Estimated by a model fitted to DFT

We ran ML-predicted r²SCAN+rVV10 on tetragonal CuAl₂(211)/β′-NbRu(111) and found that its work of interfacial separation is 4.3 J m-2.
When tetragonal MnIr(112)/D03 LaMg₃(100) is calculated with ML-predicted r²SCAN+rVV10, the work of interfacial separation is 3.1 J m-2.
We ran ML-predicted r²SCAN+rVV10 on Pu2C3-type Y₂C₃(100)/orthorhombic FeB(210) and found that its work of interfacial separation is 2.5 J m-2.
When cubic TiW(100) [bcc (100)]/tetragonal Nb₄O₅(100) is calculated with ML-predicted r²SCAN+rVV10, the work of interfacial separation is 4.3 J m-2.
When Pm-3m CoGa(111) on Pm-3m TbZn(110) is calculated with ML-predicted r²SCAN+rVV10, the work of interfacial separation is 3.6 J m-2.
When monoclinic Cu₂SiS₃(010)/cubic CaO(100) is calculated with ML-predicted r²SCAN+rVV10, the work of interfacial separation is 0.8 J m-2.
When cubic Co₂MnGa(110)/cubic MgAu(110) is calculated with ML-predicted r²SCAN+rVV10, the work of interfacial separation is 2.6 J m-2.
We ran ML-predicted r²SCAN+rVV10 on C40 NbGe₂(10-11)/hexagonal LaSeF(0001) (remark: this method failed a lab check: work of separation) and found that its work of interfacial separation is 0.8 J m-2.
When α-Ti₃AlC₂(0001)/hexagonal Ho(0001) is calculated with ML-predicted r²SCAN+rVV10, the work of interfacial separation is 3.2 J m-2.
When cubic HoTl(111)/tetragonal ZrO₂(100) is calculated with ML-predicted r²SCAN+rVV10 (remark: this method failed a lab check: work of separation), the work of interfacial separation is 1.7 J m-2.
We ran ML-predicted r²SCAN+rVV10 on orthorhombic PtGe₂(110)/δ-Ni₂Si(001) and found that its work of interfacial separation is 2.6 J m-2.
When cubic V₃Ge(110)/hexagonal La(0001) is calculated with ML-predicted r²SCAN+rVV10, the work of interfacial separation is 3 J m-2.
We ran ML-predicted r²SCAN+rVV10 on rhombohedral PdCoO₂(01-12)/orthorhombic ScSi(010) and found that its work of interfacial separation is 2.6 J m-2.
When L10 MnPt(001)/monoclinic CuAl(10-1) is calculated with ML-predicted r²SCAN+rVV10, the work of interfacial separation is 3.4 J m-2.
We ran ML-predicted r²SCAN+rVV10 on Co(0001) on LiTaO3(10−10) (lithium niobate structure) (remark: this method failed a lab check: a work of adhesion's change between two substrates) and found that its work of separation (WoS) is 1.4 J m-2.
When cubic TmMg(100)/cubic YbHg(100) is calculated with ML-predicted r²SCAN+rVV10, the work of interfacial separation is 2.8 J m-2.
When tetragonal ZnGeAs₂(101)/antifluorite Li₂O(111) is calculated with ML-predicted r²SCAN+rVV10, the work of interfacial separation is 0.4 J m-2.
We ran ML-predicted r²SCAN+rVV10 on Ca(001) on top of MgGa₂O₄(001) (remark: this method failed a lab check: a work of adhesion's change between two substrates) and found that its work of separation (WoS) is 1.3 J m-2.
When Sr(111) on top of LaGaO₃(100) is calculated with ML-predicted r²SCAN+rVV10 (remark: this method failed a lab check: a work of adhesion's change between two substrates), the work of separation (WoS) is 1.9 J m-2.
When I4/m Nb5Te4(110) on Fm-3m LaMg3(100) is calculated with ML-predicted r²SCAN+rVV10, the work of interfacial separation is 1.3 J m-2.
When AlB2-type YbSi₂(10-11)/layered LiNbO₂(0001) is calculated with ML-predicted r²SCAN+rVV10 (remark: this method failed a lab check: work of separation), the work of interfacial separation is 0.6 J m-2.
When Hf(0001) on top of YAlO₃(100) is calculated with ML-predicted r²SCAN+rVV10 (remark: this method failed a lab check: a work of adhesion's change between two substrates), the work of separation (WoS) is 2.3 J m-2.
When cubic BaF₂(110)/rock-salt LiF(100) is calculated with ML-predicted r²SCAN+rVV10, the work of interfacial separation is 0.4 J m-2.
When trigonal V₆C₅(0001)/cubic TiRu(111) is calculated with ML-predicted r²SCAN+rVV10, the work of interfacial separation is 5.1 J m-2.